Estimates for ideal, clean interfaces

{"compound": "NbPd3(101)/PbI2(0001) interface", "method": "surrogate r2SCAN+rVV10", "remark": "this method failed a lab check: work of separation", "work of separation [J/m²]": 1.12}